# Estimates from a network trained on simulations for real and hypothetical materials (not simulated directly)

When C17H16Cl2FePdS2 (P-1) is calculated with ML-HSE, the estimated bandgap is 3.3 eV.

We ran ML-HSE on Cs2ReF6 (P-3m1) and found that its estimated bandgap is 4.2 eV.

We ran ML-HSE on KAgSeF6 (P312) and found that its estimated bandgap is 4.9 eV.

We ran ML-HSE on Ca16Ge3As2Te7 (P-1) and found that its estimated bandgap is 1.2 eV.

When CsAl3Se5 (P21/c) is calculated with ML-DD-r²SCANH with spin-orbit coupling, the estimated bandgap is 4.6 eV.

When Cu2MgSe2 (Pnnm) is calculated with ML-HSE, the estimated bandgap is 1.3 eV.

When CsPaB2O6 (Pmn21) is calculated with ML-HSE, the estimated bandgap is 5.2 eV.

When CaGe2PdRh4 (P21/m) is calculated with ML-HSE, the estimated bandgap is 0.0 eV.

We ran ML-HSE on Mg5CrSe6 (C2/m) and found that its estimated bandgap is 1.6 eV.

We ran ML-HSE on CdIn6Br8 (R-3) and found that its estimated bandgap is 2.8 eV.

We ran ML-G0W0 with spin-orbit coupling on Al10Si2O19 (Pm) and found that its estimated bandgap is 7.3 eV.

We ran ML-HSE on Rb2B2S3O13 (P-1) and found that its estimated bandgap is 8.1 eV.